Machine-learning estimates, not calculations

Formula  Space group  System  Theory  Migration barrier [eV]
ZrO2  P21/c  W migration by the interstitial mechanism, monoclinic, charge +3  ML-estimated DFT (r2SCAN)  2.68
zinc-blende cadmium telluride  -  Ta_i migration, q = +1  ML-DFT (r2SCAN)  1.05
fluorite-type nickel disilicide  -  vacancy-mediated Se diffusion on the Ni sublattice  ML-predicted DFT (r2SCAN)  3.21
wurtzite beryllium oxide  -  S_i migration, q = +2  ML-estimated hybrid DFT (HSE06)  2.12
Y2O3  Ia-3  Nb migration by the interstitial mechanism, bixbyite, charge +5  ML-estimated DFT (r2SCAN)  2.01
zinc-blende gallium antimonide  -  Zr_i migration, q = 0  ML-predicted hybrid DFT (HSE06)  1.48
ordered crystalline IGZO  -  W_i migration, q = +3  estimated hybrid DFT (HSE06)  1.33
3C-silicon carbide  -  In_i migration, q = +3  ML-estimated DFT (r2SCAN)  3.19
zinc-blende indium phosphide  -  Mo_i migration, q = +2  surrogate DFT (r2SCAN)  1.12
zinc-blende ZnTe  -  Hf_i migration, q = +1  ML-DFT (r2SCAN)  1.53
rhombohedral lithium tantalate  -  Co_i migration, q = +2  ML-DFT (r2SCAN)  1.43
rock-salt titanium carbide  -  vacancy-mediated vanadium diffusion on the C sublattice  ML-estimated DFT (r2SCAN)  4.24
wurtzite gallium nitride  -  Mn_i migration, q = +1  ML-estimated DFT (r2SCAN)  1.23
WC-type tantalum nitride  -  vacancy-mediated Ca diffusion on the Ta sublattice  surrogate DFT (r2SCAN)  3.77
zinc-blende gallium arsenide  -  vacancy-mediated S diffusion on the As sublattice, q = 0  ML-DFT (r2SCAN)  2.55
tetragonal strontium titanate  -  Al_i migration, q = +3  surrogate DFT (r2SCAN)  0.8
monoclinic hafnium oxide  -  W_i migration, q = +6  ML-DFT (r2SCAN)  2.44
ZnO  P63mc  P migration by the vacancy mechanism, wurtzite, on O's site, paired with a vacancy of O, charge +1  estimated DFT (r2SCAN)  1.76
TiO2  I41/amd  Zn migration by the vacancy mechanism, anatase, on Ti's site, paired with a vacancy of Ti, charge -4  ML-estimated DFT (r2SCAN)  2.27
wurtzite aluminum nitride  -  Mo_i migration, q = +3  ML-DFT (r2SCAN)  2.18
zinc-blende aluminum arsenide  -  Sb_i migration, q = -1  estimated DFT (r2SCAN)  1.08
rock-salt magnesium oxide  -  Cu_i migration, q = -1  ML-predicted hybrid DFT (HSE06)  0.73
In2O3  Ia-3  Br migration by the interstitial mechanism, bixbyite, charge +3  ML-estimated DFT (r2SCAN)  1.44
zinc-blende ZnS  -  Ta_i migration, q = 0  surrogate DFT (r2SCAN)  1.09